Estimated by a model fitted to DFT

ML-r2SCAN+rVV10 gives LaGa2(0001) (P6/mmm) on top of Ru2Si(010) (Pnma) an ideal work of separation of 3.11 J/m2.
ML-r2SCAN+rVV10 predicts that Ti2InN(0001) (P63/mmc) on top of Rh(110) (Fm-3m) has an ideal work of separation of 6.05 J/m2.
ML-r2SCAN+rVV10 predicts that Cmcm ZrSi2(010) on Im-3m Mo(110) has an ideal work of separation of 5.03 J/m2.
ML-r2SCAN+rVV10 predicts that SrS(100) (Fm-3m) on top of SrSi6N8(100) (Imm2) has an ideal work of separation of 0.7 J/m2.
ML-r2SCAN+rVV10 gives ScGe2(021) (Cmcm) on top of LaPd3(110) (Pm-3m) an ideal work of separation of 3.05 J/m2.
ML-r2SCAN+rVV10 gives Os(10-11) (P63/mmc) on top of Ru4Si3(001) (Pnma) an ideal work of separation of 4.93 J/m2.
ML-r2SCAN+rVV10 predicts that CuAu(101) (P4/mmm) on top of P(010) (Cmce) (remark: this method failed a lab check: work of separation) has an ideal work of separation of 1.12 J/m2.
ML-r2SCAN+rVV10 predicts that YbIn(100) (Pm-3m) on top of V2B3(010) (Cmcm) has an ideal work of separation of 3.15 J/m2.